A fitted model's guesses for real and hypothetical materials (not simulated directly)

ML-HSE06 hybrid DFT run on monoclinic Lu₂Zn₂O₅ [C2/m] finished: high-frequency dielectric constant = 3.74
ML-r2SCAN meta-GGA run on cubic Hf₃Ni₃Sb₄ [I4̄3d] finished: electronic dielectric permittivity ε_el (r2SCAN meta-GGA) = 28.7
ML-r²SCAN and r²SCAN+rVV10 run on AgZn2AlTeS3 [P-3m1] finished: high-frequency dielectric constant = 6.00
ML-r2SCAN meta-GGA run on orthorhombic K₇Pt₂AuO₂ [P222₁] finished: high-frequency dielectric constant = 5.06